README: all listed values are machine-learned estimates of what the stated method would give and should not be cited as calculations or measurements. Some random noise has been added.

Within ML-predicted r2SCAN, the interface segregation energy (referenced to the dopant inside the semiconductor, negative if the best interface site attracts it) for an interface between PtGe (MnP type) and Si(111) containing an interstitial zirconium atom (remark: an idealized interface) comes to about -1.99 eV.
The ML-predicted r2SCAN value of the bulk-to-interface segregation energy for an interface between Hf0.6Mg0.4O1.6 and Si(001) containing a substitutional beryllium atom (remark: an idealized interface; a learned potential made the glass) is -0.9 eV.
For the dopant segregation energy of nitrogen on a host lattice site at the buried interface of ZrVSi-covered SiGe(001) (remark: an idealized interface), ML-predicted r2SCAN yields -3.3 eV.
Note that the ML-predicted r2SCAN segregation energy (dopant energy at the best interface site minus that inside the semiconductor) for a substitutional gallium atom at the interface of Si(111) with an overlayer of Nb3In (remark: an idealized interface) is -0.8 eV.
Note on the Os/Si(110) interface with one gallium atom in place of a host Si atom (remark: an idealized interface): dopant segregation energy with ML-predicted r2SCAN is -0.91 eV.
The ML-predicted r2SCAN data give the energy of segregation (dopant at the optimal interface site minus dopant in the semiconductor) for the H_i defect where TiPt3 (relaxed from COD 1539263) meets Si(001) (remark: an idealized interface) as -0.9 eV.
Within the ML-predicted r2SCAN approximation, the best-site segregation energy (interface minus semiconductor interior) for the tantalum interstitial where Gd3Si5 meets Ge(111) (remark: an idealized interface) takes the value about -3.36 eV.
We consider the selenium-on-Si substitution where TiAl2 meets Si(111) (remark: an idealized interface), for which the ML-predicted r2SCAN interface segregation energy (referenced to the dopant inside the semiconductor, negative if the best interface site attracts it) is -1.5 eV.
The ML-predicted r2SCAN value of the segregation energy (final minus initial energy as the dopant leaves the semiconductor interior for the best interface site) for a single gold interstitial at the junction of Ti3Ir and Si(110) (remark: an idealized interface) is -2.09 eV.
When the tellurium-on-Si substitution at the RhGe/SiGe(110) interface (remark: an idealized interface) is treated with ML-predicted r2SCAN, the segregation energy (best interface site versus semiconductor bulk, negative values favour pile-up) is -2.5 eV.
Note on a single tungsten interstitial where Ni3Sb meets Si(111) (remark: an idealized interface): interfacial segregation energy with ML-predicted r2SCAN is about -3.11 eV.
ML-predicted r2SCAN segregation energy for a single fluorine interstitial at the buried interface of Nb2O5-covered Si(001) (remark: an idealized interface; a learned potential made the glass): -2.16 eV.
The ML-predicted r2SCAN result for the segregation energy per dopant atom of the boron-on-Si substitution located at the Si(110)/ScAl3 (Cu3Au type) boundary (remark: an idealized interface) is -1.4 eV.
The ML-predicted r2SCAN result for the interfacial segregation energy of interstitial nickel at the Si(110) face beneath a layer of TiAl2 (relaxed from COD 1528043) (remark: an idealized interface) is -1.6 eV.
Method: ML-predicted r2SCAN; property: solute segregation energy (energy with the dopant at its preferred interface site less that with it in the semiconductor); structure: the Ta/SiGe(110) interface with selenium on the Si sublattice (remark: an idealized interface); value: -2.2 eV.
